Estimates, from a fitted model

For each compound: ML-estimated formation energy [eV/atom]; ML-estimated Debye temperature [kelvins]; ML-estimated bulk modulus [GPa]; ML-estimated thermal conductivity [W m⁻¹ K⁻¹]; ML-estimated elastic modulus [GPa]
ordered AgSe0.5S1.5 is -0.10 177 31.4 0.51 29
PtCr2Se4 is -0.60 240 68 1.84 90
Cs2Cu0.5Mn0.5F6 is -2.59 155 16.4 0.92 18
N5Zr6 is -1.80 547 216 22.7 320
AgBrMgO is -1.61 235 57 2.17 58
Hf0.04Zr0.96As1.59Se0.39 is -1.09 352 117 4.36 160
LiO10P3Zn2 is -2.41 489 79 1.96 100
BaO4Y2 is -3.68 427 119 2.62 160
RbGeF3 is -2.59 188 14.7 1.15 22
Ge2H6O is -0.22 238 8.6 3.86 17
Ca2I2O2 is -2.37 201 27.8 2.61 36
Be2GeSe4 is -0.68 314 54 5.4 79
Re7Mn3 (I-43m) is 0.01 366 325 15.9 350
H4MnO4V is -1.52 477 59 3.09 80
AsPt5 is -0.11 196 233 10.6 130
ClF2KO2 is -1.07 206 13.9 0.86 16